Neural-network predictions for real and hypothetical materials (not calculations)

Formula	Space group	Method	Electron effective mass m* [m_e]
IrSiSe3	P-31m	ML-r²SCAN+rVV10	0.51
Li2NiO2F	C2/m	ML-r2SCAN meta-GGA	2.22
KLi3Si4O10	C2/m	ML-r²SCAN+rVV10	0.55
Ta2RuPdSn2 intermetallic	I-42d	ML-r2SCAN meta-GGA	0.53
K2Na4Li3Sb3O12	R3	ML-r2SCAN meta-GGA	0.48
LaAgO3 (lanthanum silver oxide)	Pnma	ML-r2SCAN meta-GGA	1.77
MgSr4Se5 (magnesium strontium selenide)	Immm	ML-r²SCAN+rVV10	0.41
K3CeY2Se6	C2/m	ML-r²SCAN+rVV10	1.38
cesium hexabromoplatinate (Cs2PtBr6)	Fm-3m	ML-r²SCAN+rVV10	0.61
Na3(TeO4)F	P-43m	ML-r2SCAN meta-GGA	0.61
Ba3ScB9O18	P63/m	ML-r2SCAN meta-GGA	9.9
K6Sc6V6Ga10O45	C2/m	ML-r2SCAN meta-GGA	14.5
RbLiSe5 (rubidium lithium selenide)	Cm	ML-r²SCAN+rVV10	0.44
Dy4Bi2S9	P1	ML-r²SCAN+rVV10	0.84
SnGeSO	Fddd	ML-r²SCAN+rVV10	0.37
Sr2Al2MgMnO8	P2_1/m	ML-r²SCAN+U	6.1